Output of a DFT surrogate for possibly hypothetical materials (not calculations)

Formula, Method, Φ_Bn [eV]
Ir(111) on MgWO4(010) (wolframite structure), ML-r2SCAN+rVV10 with HSE06 band edges, 1.15